formula  symmetry  system  method  result
triclinic Zn2GdLaSb2O2  P-1  at 300 K  ML-r2SCAN  isotope-pure lattice thermal conductivity (LTC) 2.4 W/(m·K)
hexagonal Fe6Mn6Y  P6/mmm  (0001) facet  ML-RPBE  DFT-RPBE adsorption energy E_ads of O -1.5 eV